| formula | space group | system | method | result |
|---|---|---|---|---|
| Li2CdSiTe3Se | Cm | (010) surface | an ML model of the study of adsorption in HSE06+D4 (starting from r2SCAN's structures) | energy of adsorption of CO from the D4-corrected HSE06 hybrid functional -0.57 eV |
| HgO₄Sb₂ | Fd-3m | (100) surface plane | ML-r2SCAN meta-GGA | r2SCAN-calculated oxygen adsorption energy ΔE_O 2.79 eV |
| HfN₂Ta | P4/mmm | (001) surface plane | an ML model of the study of adsorption in HSE06 (starting from r2SCAN's structures) | ΔE_ads(HCOO) at the HSE06 level -2.92 eV |
| Mo₆O₁₇ | P-3m1 | (0001) surface plane | ML-RPBE | E_ads(C) from RPBE 4.36 eV |